Values estimated by a neural network (not simulated directly).

Compound, Space group, System, Theory, Remark, Result
GdOsB₄ (gadolinium osmium boride), Pbam, (021) slab, ML-r2SCAN meta-GGA, -, E_ads of CH₃ (r2SCAN) -0.44 eV
GdLu₂Al₅O₁₂ (gadolinium lutetium aluminum oxide), P2₁, -, ML-HSE06 hybrid DFT, -, estimated electronic band gap 6.48 eV
SrY2O6, P-31m, "(10-11) surface, from the bulk band edges", ML-HSE06 hybrid DFT, -, ionization potential 6.38 eV
Lu2Zr2O7, Fd-3m, "(100) surface, from the bulk band edges", ML-HSE06 hybrid DFT, -, ionization potential 5.84 eV
InGa7O12, P-1, Si on Ga's site, ML-r2SCAN with HSE06 band edges, further charges may be stable, (+/0) defect level above the top of the valence band 3.88 eV
"Al₂O₃ covered by crystalline Zr₃MgN₄, interfacial oxygen 2 nm⁻²", -, -, ML-r2SCAN meta-GGA, a learned potential made the glass; this method failed a lab check, eWF 3.83 eV
Ca-Mg-Cu-Ga compound CaMgCuGa, C2/m, -, ML-r2SCAN meta-GGA, -, formation energy from the elements -0.29 eV atom⁻¹
ML WSi₂N₄ on a Pb(110) electrode, -, -, ML-r2SCAN+rVV10, -, unrelaxed interfacial cleavage energy 0.29 J m-2
Pd-Pt-Sn compound PdPt₃Sn₄, P-3m1, -, ML-PBEsol+SOC, -, electrical resistivity at 300 K 11.0 micro-ohm cm
K3IrO5, C2/m, -, "ML-r2SCAN, without spin-orbit coupling, over all directions", -, electron band mass 10.9 m_0
"amorphous Si-Ti-O-N (cation ratio Si:Ti = 81:19, N/(N+O) = 0.18)", -, -, ML-r2SCAN meta-GGA, a learned potential made the glass, estimated band gap including tail states 2.22 eV
Pt(111) on W₂C(111), -, -, ML-r2SCAN+rVV10, this method failed a lab check, ideal work of separation 4.24 J m-2